* TlCeS2 (space group R-3m): ML-r²SCAN+rVV10 shifted to the HSE06 gap long-wavelength refractive index 2.34
* MnAcPH2 (space group Cmcm): ML-r²SCAN shifted to the HSE06 gap long-wavelength refractive index 3.14
* Cr3SeBr7 (space group P3m1): ML-r²SCAN+U+rVV10 shifted to the HSE06 gap long-wavelength refractive index 2.32
* Th2Pb2Cl9F3 (space group C2/m): ML-r²SCAN+rVV10 shifted to the HSE06 gap long-wavelength refractive index 1.91
* Cs2Cr2SnW2O14 (space group P312): ML-r²SCAN shifted to the HSE06 gap long-wavelength refractive index 1.84
* NiC2O5 (space group C2/c): ML-r²SCAN+U shifted to the HSE06 gap long-wavelength refractive index 1.71
* AgFeF4 (space group Pmna): ML-r²SCAN+U+rVV10 shifted to the HSE06 gap long-wavelength refractive index 1.69
* GdH2Cl3 (space group Cmcm): ML-r²SCAN+rVV10 shifted to the HSE06 gap long-wavelength refractive index 1.70
* AgNb3O8 (space group P2_1/m): ML-r²SCAN shifted to the HSE06 gap long-wavelength refractive index 2.27
* C26H40Si2 (space group P-1): ML-r²SCAN+rVV10 shifted to the HSE06 gap long-wavelength refractive index 1.69
* ScPaTe4 (space group C2/m): ML-r²SCAN+rVV10 shifted to the HSE06 gap long-wavelength refractive index 3.16
* K2SrPbBr6 (space group P2_1/c): ML-r²SCAN+rVV10 shifted to the HSE06 gap long-wavelength refractive index 1.82
* CuMn2Fe2(PO4)4 (space group P1): ML-r²SCAN+U shifted to the HSE06 gap long-wavelength refractive index 1.82
* Rb2AsF5 (space group Cmcm): ML-r²SCAN+rVV10 shifted to the HSE06 gap long-wavelength refractive index 1.522
* Rb3Zn2PdBr9 (space group P-3m1): ML-r²SCAN shifted to the HSE06 gap long-wavelength refractive index 2.09
* C2H2N6 (space group P2_1/c): ML-r²SCAN+rVV10 shifted to the HSE06 gap long-wavelength refractive index 1.82
* Ba2B2O5 (space group Immm): ML-r²SCAN shifted to the HSE06 gap long-wavelength refractive index 1.69
* C10H10I2N2Si (space group P-1): ML-r²SCAN+rVV10 shifted to the HSE06 gap long-wavelength refractive index 1.91
* AgPdCoO4 (space group Imma): ML-r²SCAN shifted to the HSE06 gap long-wavelength refractive index 3.12
* SrTiO3 (space group I4/mcm): ML-r²SCAN shifted to the HSE06 gap long-wavelength refractive index 2.24
* P10H12CuN8Se2 (space group P2_1/c): ML-r²SCAN+rVV10 shifted to the HSE06 gap long-wavelength refractive index 2.04
* MnZr2O5 (space group C2/c): ML-r²SCAN+U shifted to the HSE06 gap long-wavelength refractive index 2.08
* Ge22H12MnO8 (space group P-1): ML-r²SCAN+rVV10 shifted to the HSE06 gap long-wavelength refractive index 2.57
* Ni2Mo3O8 (space group P6_3mc): ML-r²SCAN+U shifted to the HSE06 gap long-wavelength refractive index 2.50